- Ca0.64Hf0.2As0.16 amorphous alloy: ML-r²SCAN+rVV10 (remark: a learned potential made the glass) material density 3.24 g/cm^3